Neural-network predictions for possibly hypothetical materials (not first-principles results).

ML-DFT-r2SCAN run on amorphous zirconium-yttrium-nickel alloy (46 at.% Zr, 31 at.% Y and 23 at.% Ni) (remark: a learned potential made the glass) finished: formation energy per atom = -0.06 eV/atom
ML-DFT-r2SCAN run on Ca3SrSi4O12 (I4mm), (Ca_Sr + Sr_Ca) defect complex, charge: 0 finished: formation energy of a close antisite pair = -0.08 eV
ML-DFT-r2SCAN run on Bi2Rh(013) (Pnma) finished: E_vac − E_F = 4.18 eV
ML-r2SCAN with HSE06 band edges run on Li4Ta3NbO12 (R3), Mg substitutional on Li (remark: further charges may be stable) finished: (+/0) thermodynamic transition level above the valence band edge = 4.43 eV
ML-DFT-r2SCAN run on CuTe (F-43m) finished: bulk modulus B = 61 GPa
ML-DFT-r2SCAN run on ScTi4GaRh2 (P21/m) finished: formation energy from the elements = -0.59 eV/atom
ML-DFT-r2SCAN run on MgNi5As2 (P21/m) finished: room-temperature resistivity = 43.8 μΩ cm
ML-HSEsol run on Mg2SrO3 (Cmc21) finished: estimated band gap E_g = 4.98 eV